{"compound": "barium tantalum cadmium oxide (Ba3Ta4Cd2O20)", "space_group": "No. 2", "method": "ML-r2SCAN", "infrared intensity sum [km/mol]": 16256}